Neural-network predictions for known or invented materials (not first-principles results).

Calculations on the (0001) surface of La2TiI6Cl4 (R-3) (from the bulk band edges) with ML-HSE yield an ionization potential of 7.13 eV. With ML-r²SCAN, we obtain for Sn₈Ge₂MoO₂₃ (100) (F-43m, #216) (from the bulk band edges) an ionization potential of 8.17 eV. Calculations on the (103) surface of FeMo2Se4 (P-1) (from the bulk band edges) with ML-HSE yield an ionization potential of 5.35 eV. Calculations on TiMnO₄ (120) (P2/c, #13) (from the bulk band edges) with ML-HSE yield an ionization potential of 8.44 eV. With ML-HSE, we obtain for Cd₂CaSb₂ (10-10) (P-3m1, #164) (from the bulk band edges) an ionization potential of 3.55 eV. With ML-r²SCAN, we obtain for the (101) surface of Cu2HgSiSe4 (I-42m) (from the bulk band edges) an ionization potential of 4.85 eV. Calculations on TmTlS₂ (0001) (R-3m, #166) (from the bulk band edges) with ML-HSE (remark: 4f levels left out) yield an ionization potential of 4.06 eV. Calculations on KSn₂P₃O₁₂ (01-18) (R-3c, #167) (from the bulk band edges) with ML-HSE yield an ionization potential of 8.95 eV.